Estimates for ideal, clean interfaces

compound  functional  work of separation [J/m²]
B35 CoSn(20-21) on top of cubic HfW2(111)  surrogate r2SCAN+rVV10  4.39